Estimates, from a fitted model

Each compound, then its ML-estimated highest phonon frequency [meV]
NaIr(SiO3)2, 130
InHo(BO3)2, 160
germanium diphosphide, 53
K2LiInCl6, 40
Ba2Mn2S2OF2, 52
Cd0.92Al0.08O, 66
KLa2TaO6 (C2/m, monoclinic), 94
GaNaI4O12, 100